Machine-learning estimates, not calculations

At the estimated HSE06 level, Te on Si's site next to Zn on C's site in 4H-SiC (remark: shallow levels aren't counted) shows a +2/+1 transition level relative to the CBM (downward) of 2.77 eV.
At the surrogate HSE06 level, substitutional Ca on the Si sublattice paired with substitutional Hf on the Si sublattice in alpha-quartz SiO2 (P3221) shows an energy released by the reaction Ca_Si(0) + Hf_Si(0) → Ca_Si–Hf_Si(0) of 1.28 eV.